Machine-learning estimates, not calculations

formula  theory  remark  work of separation [J m⁻²]
Fm-3m Ca(100) on Cmcm SrSn(010)  estimated r²SCAN+rVV10  -  0.72
anti-ThCr2Si2-type Gd₂BiO₂(101)/orthorhombic CuSbS₂(100) stack  estimated r²SCAN+rVV10  this method failed a lab check: work of separation  1.04